Surrogate-model predictions

At the ML-estimated HSE06 level, a complex of Sn at an Al site and Ta at an Al site in alpha-Al2O3 (space group R-3c) shows a charge-conserving binding energy for Sn_Al(+1) + Ta_Al(+1) → Sn_Al–Ta_Al(+2) of -0.3 eV.

At the estimated HSE06 level, In substituting for Ge adjacent to one Te atom in place of a host Ge atom in germanium shows a binding energy (attraction positive) for In_Ge(-1) + Te_Ge(+2) → In_Ge–Te_Ge(+1) of 0.89 eV.

According to ML-estimated HSE06, a complex of Mo in place of one Sc atom and Mo in place of one Sc atom in bixbyite Sc2O3 (remark: shallow levels aren't counted) has a +1/0 transition level relative to the CBM (downward) of 1.56 eV.

According to surrogate HSE06, one Mo atom in place of a host Hf atom directly beside a single Sc atom replacing Hf in HfO2 (space group Pca21) (remark: shallow levels aren't counted) has a transition level above valence band (+2/+1) of 0.4 eV.

At the estimated HSE06 level, the P_O-K_i complex in α-quartz SiO2 shows a binding energy (positive if they attract) (Fermi level at the valence band's top) of -1.03 eV.

According to estimated HSE06, a Be_B substitution next to an Y_B substitution in h-BN (space group P63/mmc) (remark: shallow levels aren't counted) has a 0/-1 level below the conduction band minimum of 3.24 eV.

At the ML-HSE06 level, a F_i interstitial next to a nickel interstitial in monoclinic ZrO2 shows a binding energy (positive if they attract) (F_i(0) + Ni_i(+2) → F_i–Ni_i(+2)) of 0.57 eV.

According to surrogate HSE06, the nearest-neighbour pair of Ge occupying one C site and an extra F atom between lattice sites in 4H-SiC (space group P63mc) (remark: shallow levels aren't counted) has a +2/+1 level, VBM-referenced of 0.33 eV.

At the estimated HSE06 level, an extra Co atom between lattice sites and one Ba atom in place of a host Hf atom side by side in HfZrO4 (space group Pc) (an ordered alloy) shows a binding energy when E_F lies at the host's own trapped hole's level of -0.34 eV.

According to estimated HSE06, a nearest-neighbor pair of interstitial gallium and iodine substituting for nitrogen in wurtzite GaN (space group P63mc) has a pair binding energy for a Fermi level at mid-gap of -1.61 eV.

According to estimated HSE06, the Ag_Si-Na_i pair in silicon (remark: shallow levels aren't counted) has a +1/0 thermodynamic level (from VBM) of 0.37 eV.

At the ML-predicted HSE06 level, a single Ni interstitial next to one Ta atom in place of a host W atom in bulk 2H-WS2 shows a reaction energy gain for Ta_W(-1) + Ni_i(+1) → Ta_W–Ni_i(0) of 0.58 eV.

At the ML-estimated HSE06 level, the Ni_i defect directly beside the Ni interstitial in zinc-blende GaAs (space group F-43m) (remark: shallow levels aren't counted) shows a +2/+1 ionization level above the VBM of 0.09 eV.

At the ML-predicted HSE06 level, a single Sr atom replacing Ga as a nearest neighbour of the Ga monovacancy in β-Ga2O3 (remark: shallow levels aren't counted) shows a position of the -1/-2 level above the VBM of 2.21 eV.

According to ML-estimated HSE06, a complex of Be occupying one Al site and La at a site normally held by Al at nearest-neighbour separation in wurtzite AlN has a binding energy (positive if they attract) (Fermi level at the conduction band's bottom) of 0.33 eV.

According to ML-HSE06, Nb on In's site next to W on In's site in bixbyite In2O3 (space group Ia-3) has a binding energy (positive if they attract) (between neutral defects) of -0.79 eV.

At the estimated HSE06 level, vanadium in an interstitial position paired with a K-on-In substitution in monoclinic IGZO (space group #10) (long-range-ordered alloy) shows a pair binding energy (isolated defects minus complex) for K(In)^2- + vanadium(i)^2+ → (K(In)–vanadium(i))^0 of 1.96 eV.

According to estimated HSE06, Nb atom at an interstitial site with charge +5 in GeO2 (space group P42/mnm) (rutile) has a migration enthalpy of 1.57 eV.

At the estimated r2SCAN level, the -1 state of vacancy-mediated La_Zn (V_Zn partner) in ZnTe (space group F-43m) (zinc-blende) shows a migration energy of 1.64 eV.